Estimated by a model fitted to DFT

Q: What does ML-r²SCAN give for vanadium hopping between interstitial positions in indium monophosphide (InP) (5+ charge state)?
A: The migration barrier is 2.23 eV.

Task: estimate the ML-predicted r²SCAN result for migration of the N_Si–V_Si pair in 4H-carborundum (1- charge state).
Answer: migration barrier 6.31 eV

Task: estimate the ML-predicted r²SCAN result for W hopping between interstitial positions in rutile germanium(IV) oxide (1+ charge state).
Answer: migration barrier 1.71 eV

Task: estimate the estimated HSE result for Mo migration by the interstitial mechanism in Si2N2O (space group Cmc21) (orthorhombic, charge +1).
Answer: migration barrier 0.52 eV